Surrogate-model predictions

{"formula": "tetragonal SrTiO3", "sg": "I4/mcm", "case": "In interstitial migration, tetragonal, charge state +1", "xc": "surrogate r2SCAN", "migration barrier [eV]": 0.99}
{"formula": "alpha-Al2O3", "sg": "R-3c", "case": "Be on Al's site next to interstitial O", "xc": "ML-predicted HSE06", "remark": "shallow levels aren't counted", "(0/-1) level relative to the valence band maximum [eV]": 2.12}
{"formula": "alpha-quartz SiO2", "case": "Te-Ge pair (TeO–GeSi)", "xc": "ML-HSE06", "remark": "shallow levels aren't counted", "(+3/+2) level relative to the valence band maximum [eV]": 0.23}
{"formula": "β-Ga2O3", "sg": "C2/m", "case": "Ga-vacancy pair (Ga_i–Va_O)", "xc": "estimated HSE06", "binding energy E_b ((Va_O–Ga_i)[+3] formed from Va_O[0] + Ga_i[+3], positive if bound) [eV]": 1.1}
{"formula": "3C-SiC", "sg": "F-43m", "case": "N-B pair (N_i–B_C)", "xc": "ML-HSE06", "binding energy E_b (neutral pair from neutral constituents, positive if bound) [eV]": 2.16}
{"formula": "cubic diamond (C)", "case": "Cl-Au pair (ClC–AuC)", "xc": "surrogate HSE06", "binding energy E_b ((Au_C–Cl_C)[0] formed from Au_C[-1] + Cl_C[+1], positive if bound) [eV]": 5.4}
{"formula": "bixbyite Y2O3", "case": "Si-Ga pair (SiY–GaO)", "xc": "surrogate HSE06", "remark": "shallow levels aren't counted", "(+4/+2) level relative to the valence band maximum [eV]": 2.47}
{"formula": "monoclinic HfO2", "sg": "P21/c", "case": "B on Hf's site next to Y on Hf's site", "xc": "ML-estimated HSE06", "remark": "shallow levels aren't counted", "(+1/0) level relative to the valence band maximum [eV]": 0.51}
{"formula": "monoclinic InGaZnO4", "sg": "P2/m", "case": "vacancy-P pair (VIn–PGa), ordered alloy", "xc": "estimated HSE06", "remark": "shallow levels aren't counted", "(+2/0) level's depth below the conduction band minimum [eV]": 2.26}
{"formula": "rhombohedral LaAlO3", "sg": "R-3c", "case": "Mn-Ge pair (Mn_i–Ge_Al)", "xc": "estimated HSE06", "binding energy E_b ((Ge_Al–Mn_i)[-1] formed from Ge_Al[0] + Mn_i[-1], positive if bound) [eV]": 0.35}
{"formula": "molybdenite (MoS2)", "sg": "P6_3/mmc", "case": "K-Ti pair (K_i–Ti_Mo)", "xc": "ML-predicted HSE06", "remark": "shallow levels aren't counted", "(0/-1) level relative to the valence band maximum [eV]": 0.25}
{"formula": "hexagonal La2O3", "case": "F-C pair (FO–CLa)", "xc": "ML-estimated HSE06", "remark": "shallow levels aren't counted", "(+3/+2) level relative to the valence band maximum [eV]": 0.53}
{"formula": "wurtzite GaN", "sg": "P63mc", "case": "Ba on Ga's site next to interstitial Li", "xc": "estimated HSE06", "binding energy E_b ((Ba_Ga–Li_i)[0] formed from Ba_Ga[-1] + Li_i[+1], positive if bound) [eV]": 0.78}
{"formula": "BAs", "sg": "F-43m", "case": "O migration by the interstitial mechanism, zinc-blende, charge -2", "xc": "surrogate HSE06", "migration barrier [eV]": 1.87}
{"formula": "hexagonal BeO", "sg": "P6_3mc", "case": "Br interstitial migration, wurtzite, charge state +1", "xc": "surrogate HSE06", "migration barrier [eV]": 1.9}
{"formula": "monoclinic ZrO2", "case": "N-C pair (NO–CZr)", "xc": "ML-predicted HSE06", "remark": "shallow levels aren't counted", "(-3/-5) level's depth below the conduction band minimum [eV]": 0.03}
{"formula": "zincblende AlAs", "case": "Sr-F pair (SrAl–FAs)", "xc": "ML-HSE06", "binding energy E_b ((F_As–Sr_Al)[+1] formed from F_As[+2] + Sr_Al[-1], positive if bound) [eV]": 2.23}
{"formula": "tetragonal HfSiO4", "sg": "I4_1/amd", "case": "I-Ga pair (IO–GaHf)", "xc": "ML-estimated HSE06", "remark": "shallow levels aren't counted", "(+1/0) level relative to the valence band maximum [eV]": 1.07}
{"formula": "wurtzite ZnO", "case": "Zn-Cl pair (Zn_i–Cl_O)", "xc": "estimated HSE06", "binding energy E_b (Fermi energy at the valence band edge, positive if bound) [eV]": -1.07}
{"formula": "TaC", "sg": "Fm-3m", "case": "Sb migration by the vacancy mechanism, rock-salt, on Ta's site, paired with a vacancy of Ta", "xc": "surrogate r2SCAN", "migration barrier [eV]": 4.63}
{"formula": "w-AlN", "case": "Y-P pair (YAl–PN)", "xc": "ML-estimated HSE06", "remark": "shallow levels aren't counted", "(+5/+4) level relative to the valence band maximum [eV]": 0.01}
{"formula": "2H-WS2", "sg": "P6_3/mmc", "case": "P-As pair (PW–AsS)", "xc": "ML-HSE06", "remark": "shallow levels aren't counted", "(-1/-2) level's depth below the conduction band minimum [eV]": 0.49}
{"formula": "bixbyite In2O3", "sg": "Ia-3", "case": "Se-Ge pair (SeO–GeIn)", "xc": "ML-estimated HSE06", "remark": "shallow levels aren't counted", "(+3/+1) level relative to the valence band maximum [eV]": 1.03}
{"formula": "2H-WSe2", "case": "Ta-O pair (TaW–OSe)", "xc": "ML-predicted HSE06", "binding energy E_b ((O_Se–Ta_W)[-1] formed from O_Se[0] + Ta_W[-1], positive if bound) [eV]": 0.27}
{"formula": "diamond cubic Si", "case": "Li-Pd pair (Li_i–Pd_Si)", "xc": "ML-HSE06", "binding energy E_b ((Pd_Si–Li_i)[+1] formed from Pd_Si[0] + Li_i[+1], positive if bound) [eV]": 0.32}
{"formula": "h-BN", "sg": "P6_3/mmc", "case": "Li-B pair (Li_i–B_N)", "xc": "surrogate HSE06", "remark": "shallow levels aren't counted", "(0/-1) level relative to the valence band maximum [eV]": 3.08}
{"formula": "HfZrO4", "sg": "Pc", "case": "Ag on Hf's site next to Ga on Zr's site, an ordered alloy", "xc": "surrogate HSE06", "binding energy E_b ((Ag_Hf–Ga_Zr)[-3] formed from Ag_Hf[-2] + Ga_Zr[-1], positive if bound) [eV]": 0.08}
{"formula": "CuAu-I ordered In0.5Ga0.5As", "case": "Cl-As pair (Cl_i–As_Ga), ordered alloy", "xc": "ML-predicted HSE06", "binding energy E_b ((As_Ga–Cl_i)[-1] formed from As_Ga[0] + Cl_i[-1], positive if bound) [eV]": 0.81}
{"formula": "β-Si3N4", "case": "Fe-Lu pair (Fe_i–Lu_Si)", "xc": "ML-estimated HSE06", "remark": "shallow levels aren't counted", "(0/-1) level relative to the valence band maximum [eV]": 3.72}
{"formula": "diamond-cubic Ge", "case": "H-C pair (H_i–C_i)", "xc": "ML-predicted HSE06", "remark": "shallow levels aren't counted", "(0/-1) level relative to the valence band maximum [eV]": 0.53}
{"formula": "zincblende GaAs", "sg": "F-43m", "case": "vacancy-Hf pair (VGa–HfGa)", "xc": "ML-predicted HSE06", "binding energy E_b (Fermi energy at mid-gap, positive if bound) [eV]": 1.04}
{"formula": "orthorhombic YF3", "sg": "Pnma", "case": "Ga interstitial migration, orthorhombic, charge state -1", "xc": "ML-estimated r2SCAN", "migration barrier [eV]": 0.71}